# Machine-learning estimates for real and hypothetical materials

CsRh48Te8 (cesium rhodium telluride) [P4mm]; ML-r2SCAN+rVV10; net magnetization: 0.001 μ_B/atom
Ca4Ba3F14 (calcium barium fluoride) [P-4m2]; ML-r2SCAN; electron effective mass in the ab plane: 0.64 m_0
Ba2 Ca1 Eu3 O15 W3 [F-43m]; ML-r2SCAN; RMS Fermi velocity: 0.83 ×10⁵ m/s
Ta16B15 (tantalum boride) [P4/mmm]; ML-r2SCAN; smallest principal value of unscreened ħω_p: 3.28 eV
ZnCoPtO4 (zinc cobalt platinum oxide) [Imma]; ML-r2SCAN+U shifted to the HSE06 gap; n (E ∥ c, λ = 589 nm): 2.46
RbLi2NbS4 (rubidium lithium niobium sulfide) [P63/mmc]; ML-r2SCAN+rVV10 shifted to the HSE06 gap; n (E ∥ c, λ = 589 nm): 2.48
intermetallic MgTiRhIn [P4mm]; ML-r2SCAN; interband ε2 at 0.5 eV: 44.8
intermetallic Y2PtAu [P4/mmm]; ML-r2SCAN; lowest plasmon excitation energy: 11.7 eV
WMnP [P21/m]; ML-r2SCAN; interband ε2 at 3 eV: 17.5
Mn4Al5Ga4Ag [Fmmm]; ML-r2SCAN; cohesive energy Ec: 3.37 eV per atom
intermetallic CaPd2In7 [I4/mmm]; ML-r2SCAN; interband ε2 at 3 eV: 8.5
intermetallic Sc2Zn3Ag12Pt3 [Pm]; ML-r2SCAN; CIELAB lightness: 82.4
BiSc3Se6 (bismuth scandium selenide) [P21/m]; ML-r2SCAN+rVV10 shifted to the HSE06 gap; predicted onset–gap separation (E_onset − E_gap): 0.344 eV
CeAlCr2S6 [P21/m]; ML-r2SCAN; phonon contribution to the Helmholtz free energy (T = 298 K): 7 meV per atom
P212121 Ag2SiO3(011) on P-3m1 La2O2Se(0001); ML-r2SCAN+rVV10 with HSE06 band edges; ΔEc (Ag2SiO3 relative to La2O2Se): -2.05 eV
Ge3 Ru1 Si1 Sn1 Y3 [P-6]; ML-r2SCAN; optical absorption per unit volume of a small spherical particle in water between 400 and 700 nm: 12.5 μm²/μm³